A fitted model's guesses for real and hypothetical materials (not calculations).

Compound; Space group; Method; Specific surface energy [J m-2]
Au3Li2 (121); P4/m; ML-DFT (r2SCAN); 0.8
Ba3O8Ta2 (01-18); R-3m; ML-DFT (r2SCAN); 0.6